These calculated values have been blurred a little, so none is exact.

Density functional theory with approximate r2SCAN+rVV10 with HSE06 band edges puts the conduction band lineup (PtTeSe measured from ZrSe<sub>2</sub>) for PtTeSe on ZrSe2 at about 0.1 eV.
For F on O's site next to N on O's site in ZrSiO4 (I41/amd), approximate PBE0 gives the ε(2+/+) − E<sub>v</sub> as 1.9 eV.
For the conduction band lineup (BN measured from Mo<sub>0.5</sub>W<sub>0.5</sub>Se<sub>2</sub>) for BN/Mo<sub>x</sub>W<sub>1−x</sub>Se<sub>2</sub> (x = 0.5) bilayer, the approximate r2SCAN+rVV10 with HSE06 band edges value is about 2.4 eV.
In approximate HSE06, the ε(7+/5+) − E<sub>v</sub> associated with the carbon–silicon complex (C<sub>O</sub>–Si<sub>In</sub>) in bixbyite In<sub>2</sub>O<sub>3</sub> (remark: the host may rearrange around C_O–Si_In(+7); C_O–Si_In(+7) may not be converged; C_O–Si_In(+5) has rearranged away from the named sites; C_O–Si_In(+5) may not be converged) is 0.54 eV.
For Al_Ge or Al_Si at the Ge/Si<sub>0.25</sub>Ge<sub>0.75</sub>(001) heterointerface (sheet concentration of 1.59×10¹⁴ atoms/cm²) (remark: the alloy is an ordered stand-in), the E(solute in Ge) − E(solute in Si<sub>0.25</sub>Ge<sub>0.75</sub>) expected from approximate r2SCAN is -0.15 eV.
If you need the activation barrier for migration along the (1 0 0) plane (upper bound) for Al migration by the vacancy mechanism in HfO2 (P21/c, monoclinic, on Hf's site, paired with a vacancy of Hf, charge -5) (remark: The guest and the vacancy have formal charges of one sign, so they may repel, and be kept together only by the definition), approximate r2SCAN gives about 2.6 eV.
For a system consisting of vanadium hopping between interstitial positions in bixbyite In<sub>2</sub>O<sub>3</sub> (+5 charge state), the approximate r2SCAN barrier to long-range migration in three dimensions is 1.4 eV.
The approximate HSE06 value of the association energy (positive means attraction) for neutral defects for the rhenium–vacancy complex (Re<sub>W</sub>–V<sub>Se</sub>) in 2H-WSe<sub>2</sub> (P6<sub>3</sub>/mmc) (remark: the donor level of Re_W is probably too deep) is 0.33 eV.
The approximate r2SCAN (VASP, unrelaxed) number for the segregation energy relative to the bulk of P for Si in plane 2 (site 2, with 1 Ti and 4 Si as neighbours) at a contact of amorphous Ti0.50Si0.50 on Si, sample 26 is -0.3 eV.
In this work, the valence band lineup (In<sub>2</sub>Se<sub>3</sub>-oct measured from MoSeS) for MoSeS/In2Se3-oct bilayer (remark: this method failed a lab check: barrier for holes) at the approximate r2SCAN+rVV10 with HSE06 band edges level is about -0.54 eV.
This section concerns ruthenium-vacancy-assisted migration of ruthenium-site molybdenum in Ru, whose Arrhenius activation energy for diffusion in approximate r2SCAN is 5.47 eV.
In the case of interfacial Cd occupying Al or Ga lattice sites in the AlAs/GaAs(001) heterostructure (sheet concentration of 0.78×10¹⁴ atoms/cm²), the segregation energy E<sub>seg</sub> from the GaAs interior from approximate r2SCAN is 0.1 eV.
Note on LaOBr/WSe<sub>2</sub> bilayer (remark: this method failed a lab check: barrier for holes): valence band lineup (WSe<sub>2</sub> measured from LaOBr) with approximate r2SCAN+rVV10 with HSE06 band edges is 2.69 eV.
Next is La on Zr's site next to Sr on Hf's site in HfZrO4 (Pc, an ordered alloy), where approximate HSE06 puts the association energy (positive means attraction) for neutral defects at 0.3 eV.
Property: migration energy along [0 0 1]; system: carbon hopping between interstitial positions in polar orthorhombic HfO<sub>2</sub> (+4 charge state); approximate HSE06 value: 0.91 eV.
